Estimated by a model fitted to DFT

Cu$_2$ZnGeTe$_4$(100) (I-4) on a ZnAl$_2$Te$_4$(100) (I-4) substrate was studied in ML-estimated r2SCAN+rVV10, where its work per unit area to separate the interface into two free surfaces equals 1.65 J/m2.
Within ML-estimated r2SCAN+rVV10, Ca(111) on LiGaO2(010) (β-NaFeO2 structure) (remark: this method failed a lab check: a work of adhesion's change between two substrates) is found to have a reversible work per unit area to separate the interface into two free surfaces of 2.51 J/m2.
Within ML-estimated r2SCAN+rVV10, MgSiN$_2$(010) (Pna2$_1$) on an InBO$_3$(10-11) (R-3c) substrate is found to have a work per unit area to separate the interface into two free surfaces of 1.76 J/m2.
Within ML-estimated r2SCAN+rVV10, Sb$_2$TeSe$_2$(0001) (R3m) on a Bi$_2$O$_2$Se(112) (I4/mmm) substrate is found to have a work per unit area to separate the interface into two free surfaces of 0.34 J/m2.
BaZnOS(110) (Cmcm) on an InSe(0001) (P-6m2) substrate was studied in ML-estimated r2SCAN+rVV10, where its work per unit area to separate the interface into two free surfaces equals 0.43 J/m2.
Within ML-estimated r2SCAN+rVV10, KH(100) (Fm-3m) on a Bi$_2$Al$_4$O$_9$(010) (Pbam) substrate is found to have a work per unit area to separate the interface into two free surfaces of 0.43 J/m2.
Within ML-estimated r2SCAN+rVV10, Al(111) (Fm-3m) on a Ta$_2$Si(112) (I4/mcm) substrate is found to have a work per unit area to separate the interface into two free surfaces of 3.73 J/m2.
LaCuOS(102) (P4/nmm) on a PbTiO$_3$(100) (P4mm) substrate was studied in ML-estimated r2SCAN+rVV10, where its work per unit area to separate the interface into two free surfaces equals 1.53 J/m2.
Within ML-estimated r2SCAN+rVV10, MoP$_2$(010) (Cmc2$_1$) on a NbRu(101) (P4/mmm) substrate is found to have a work per unit area to separate the interface into two free surfaces of 3.37 J/m2.
Within ML-estimated r2SCAN+rVV10, Pd(111) (Fm-3m) on a NbTe$_4$(111) (P4/mcc) substrate is found to have a work per unit area to separate the interface into two free surfaces of 2.14 J/m2.
Within ML-estimated r2SCAN+rVV10, Ti$_8$C$_5$(01-12) (R-3m) on a SrS(100) (Fm-3m) substrate (remark: this method failed a lab check: work of separation) is found to have a work per unit area to separate the interface into two free surfaces of 0.94 J/m2.
Within ML-estimated r2SCAN+rVV10, Zr$_2$InN(10-10) (P6$_3$/mmc) on a Si(111) (Fd-3m) substrate (remark: this method failed a lab check: work of separation) is found to have a work per unit area to separate the interface into two free surfaces of 2.23 J/m2.
Within ML-estimated r2SCAN+rVV10, SrNbO$_3$(100) (Pnma) on an AlP(110) (F-43m) substrate (remark: this method failed a lab check: work of separation) is found to have a work per unit area to separate the interface into two free surfaces of 1.86 J/m2.
Within ML-estimated r2SCAN+rVV10, Fm-3m Al(110) on Pm-3m KZnF3(110) (remark: this method failed a lab check: work of separation) is found to have a work per unit area to separate the interface into two free surfaces of 1.16 J/m2.
TiSe$_2$(0001) (P-3m1) on a RbYS$_2$(0001) (R-3m) substrate was studied in ML-estimated r2SCAN+rVV10 (remark: this method failed a lab check: work of separation), where its work per unit area to separate the interface into two free surfaces equals 0.28 J/m2.
PrMg$_2$(100) (Fd-3m) on a HfPdSn(110) (F-43m) substrate was studied in ML-estimated r2SCAN+rVV10 (remark: this method failed a lab check: work of separation), where its work per unit area to separate the interface into two free surfaces equals 2.43 J/m2.